Output of a DFT surrogate for materials that may not exist (not calculations)

gold(111) bonded to potassium bromide (110) | ML-r²SCAN+rVV10 (remark: this method failed a lab check) | separation work: 0.44 J m⁻²